Estimates for ideal, clean interfaces

Fm-3m Pt(110) on Pm-3m HoHg(110) by estimated r²SCAN+rVV10 → work per unit area to separate the interface into two free surfaces 4.53 J m-2
Pm-3m Pd3Sn(100) on P63/mmc MnSb(10-10) by estimated r²SCAN+rVV10 → work per unit area to separate the interface into two free surfaces 2.62 J m-2